ML estimates for real and hypothetical materials (not first-principles results):

* Ga4 In1 Te3 (I4/mmm, no. 139): ML-r2SCAN+rVV10 imaginary part of the dielectric constant due to interband transitions at 2 eV 32
* Ni2 P1 Te2 (C2, no. 5): ML-r2SCAN+rVV10 imaginary part of the dielectric constant due to interband transitions at 2 eV 19
* As1 Ga6 Mg5 (Immm, no. 71): ML-DFT-r2SCAN imaginary part of the dielectric constant due to interband transitions at 2 eV 22
* Ta2 V1 W3 (P4/mmm, no. 123): ML-DFT-r2SCAN imaginary part of the dielectric constant due to interband transitions at 2 eV 19
* Am4SnSb (P4/mcc): ML-DFT-r2SCAN imaginary part of the dielectric constant due to interband transitions at 2 eV 16
* Ca2 Ge1 In7 (P-4m2, no. 115): ML-DFT-r2SCAN imaginary part of the dielectric constant due to interband transitions at 2 eV 28
* La1 Sb7 (Fm-3m, no. 225): ML-DFT-r2SCAN imaginary part of the dielectric constant due to interband transitions at 2 eV 23
* Fe2Ga4Al (P4/mbm): ML-DFT-r2SCAN imaginary part of the dielectric constant due to interband transitions at 2 eV 26